Surrogate-model predictions

orthorhombic NbB (010) grown on orthorhombic CoB (001) by ML-r²SCAN+rVV10 -> work of interfacial separation 5.03 J m⁻²